{"formula": "Bi2SrSe4", "sg": "R3m", "case": "at 300 K", "xc": "ML-r²SCAN+rVV10", "lattice contribution to thermal conductivity in the isotopically pure limit [W m⁻¹ K⁻¹]": 1.55}
{"formula": "FeMo₇O₃₇Rb₂₂", "sg": "P31m, No. 157", "case": "at a temperature of 300 K", "xc": "ML-r²SCAN+U", "lattice contribution to thermal conductivity in the isotopically pure limit [W m⁻¹ K⁻¹]": 0.49}
{"formula": "GeHgNa₂S₄", "sg": "I-4, No. 82", "case": "at a temperature of 300 K", "xc": "ML-r²SCAN+rVV10", "lattice contribution to thermal conductivity in the isotopically pure limit [W m⁻¹ K⁻¹]": 0.56}
{"formula": "SbGaTiO6", "sg": "P42nm", "case": "at 300 K", "xc": "ML-r²SCAN+U", "lattice contribution to thermal conductivity in the isotopically pure limit [W m⁻¹ K⁻¹]": 13.5}
{"formula": "Au₄FrRb₃", "sg": "Ima2, No. 46", "case": "temperature: 300", "xc": "ML-r²SCAN+rVV10", "r2SCAN-BTE orientationally averaged lattice thermal conductivity at 300 K in the isotopically pure limit [W m⁻¹ K⁻¹]": 0.33}
{"formula": "Sr2CaPtSe6", "sg": "P21/c", "case": "at 300 K", "xc": "ML-DFT (r2SCAN)", "lattice contribution to thermal conductivity in the isotopically pure limit [W m⁻¹ K⁻¹]": 1.07}
{"formula": "Ag₃LiS₈Sb₄", "sg": "P2₁/m, No. 11", "xc": "ML-DFT (r2SCAN)", "r2SCAN-BTE orientationally averaged lattice thermal conductivity at 300 K in the isotopically pure limit [W m⁻¹ K⁻¹]": 0.60}
{"formula": "Rb4K2BiAs", "sg": "P-6m2", "case": "at 300 K", "xc": "ML-DFT (r2SCAN)", "lattice contribution to thermal conductivity in the isotopically pure limit [W m⁻¹ K⁻¹]": 0.43}
{"formula": "Al₄GeO₈", "sg": "R3, No. 146", "case": "at a temperature of 300 K", "xc": "ML-DFT (r2SCAN)", "lattice contribution to thermal conductivity in the isotopically pure limit [W m⁻¹ K⁻¹]": 22.6}
{"formula": "YInO3", "sg": "P63cm", "case": "at 300 K", "xc": "ML-DFT (r2SCAN)", "lattice contribution to thermal conductivity in the isotopically pure limit [W m⁻¹ K⁻¹]": 12.6}
{"formula": "Cu₂GeS₄Zn", "sg": "I-4, No. 82", "xc": "ML-r²SCAN+rVV10", "r2SCAN-BTE orientationally averaged lattice thermal conductivity at 300 K in the isotopically pure limit [W m⁻¹ K⁻¹]": 9.0}
{"formula": "Al₂Li₂SiTe₁₀Zn₄", "sg": "I-4, No. 82", "case": "temperature: 300", "xc": "ML-DFT (r2SCAN)", "r2SCAN-BTE orientationally averaged lattice thermal conductivity at 300 K in the isotopically pure limit [W m⁻¹ K⁻¹]": 5.3}
{"formula": "Ag₃Ge₃Pb₂Se₆", "sg": "I-43m, No. 217", "case": "temperature: 300", "xc": "ML-r²SCAN+rVV10", "r2SCAN-BTE orientationally averaged lattice thermal conductivity at 300 K in the isotopically pure limit [W m⁻¹ K⁻¹]": 0.37}
{"formula": "BeCd₃Te₄", "sg": "I4₁/acd, No. 142", "case": "at a temperature of 300 K", "xc": "ML-r²SCAN+rVV10", "lattice contribution to thermal conductivity in the isotopically pure limit [W m⁻¹ K⁻¹]": 2.94}
{"formula": "B₃Li₃O₉Pr₂", "sg": "P2₁/c, No. 14", "case": "temperature: 300", "xc": "ML-DFT (r2SCAN)", "r2SCAN-BTE orientationally averaged lattice thermal conductivity at 300 K in the isotopically pure limit [W m⁻¹ K⁻¹]": 1.97}
{"formula": "YScNb2O8", "sg": "C2/c", "case": "at 300 K", "xc": "ML-DFT (r2SCAN)", "lattice contribution to thermal conductivity in the isotopically pure limit [W m⁻¹ K⁻¹]": 3.9}
{"formula": "BeCaO₂", "sg": "Cmcm, No. 63", "case": "at a temperature of 300 K", "xc": "ML-DFT (r2SCAN)", "lattice contribution to thermal conductivity in the isotopically pure limit [W m⁻¹ K⁻¹]": 9.4}
{"formula": "Zn3In2Te6", "sg": "C2", "case": "temperature: 300", "xc": "ML-r²SCAN+rVV10", "r2SCAN-BTE orientationally averaged lattice thermal conductivity at 300 K in the isotopically pure limit [W m⁻¹ K⁻¹]": 4.0}
{"formula": "GaO₅RhZr", "sg": "Pbam, No. 55", "case": "at a temperature of 300 K", "xc": "ML-r²SCAN+U", "lattice contribution to thermal conductivity in the isotopically pure limit [W m⁻¹ K⁻¹]": 10.0}
{"formula": "Bi₂Pb₂STe₄", "sg": "P-3m1, No. 164", "xc": "ML-r²SCAN+rVV10", "r2SCAN-BTE orientationally averaged lattice thermal conductivity at 300 K in the isotopically pure limit [W m⁻¹ K⁻¹]": 0.97}
{"formula": "GeMg₂Se₄", "sg": "P-1, No. 2", "case": "temperature: 300", "xc": "ML-r²SCAN+rVV10", "r2SCAN-BTE orientationally averaged lattice thermal conductivity at 300 K in the isotopically pure limit [W m⁻¹ K⁻¹]": 2.38}
{"formula": "LiSbO3", "sg": "C2/m", "case": "at 300 K", "xc": "ML-DFT (r2SCAN)", "lattice contribution to thermal conductivity in the isotopically pure limit [W m⁻¹ K⁻¹]": 7.9}
{"formula": "CeS₁₁SnSr₅", "sg": "Cmmm, No. 65", "xc": "ML-r²SCAN+rVV10", "r2SCAN-BTE orientationally averaged lattice thermal conductivity at 300 K in the isotopically pure limit [W m⁻¹ K⁻¹]": 2.23}
{"formula": "O₇SbY₃", "sg": "Cmcm, No. 63", "xc": "ML-DFT (r2SCAN)", "r2SCAN-BTE orientationally averaged lattice thermal conductivity at 300 K in the isotopically pure limit [W m⁻¹ K⁻¹]": 2.34}